Machine-learning estimates, not calculations

Compound & System & Functional & Remark & Result \\
\hline
c-BN & pair made of a Zn substitutional on B and a Ga substitutional on B & estimated DFT-HSE06 & shallow levels aren't counted & transition level above valence band (+1/0) 0.21 eV \\
monoclinic Ga2O3 & (V_Ga–C_O) defect complex & ML-DFT-HSE06 & shallow levels aren't counted & transition level above valence band (-1/-3) 4.07 eV \\
alpha-Ge & (S_Ge–Ag_Ge) defect complex & ML-DFT-HSE06 & shallow levels aren't counted & transition level above valence band (0/-1) 0.59 eV \\
baddeleyite-type HfO2 & (Zr_Hf–Mn_Hf) defect complex & ML-estimated DFT-HSE06 & shallow levels aren't counted & transition level above valence band (-2/-3) 5.1 eV \\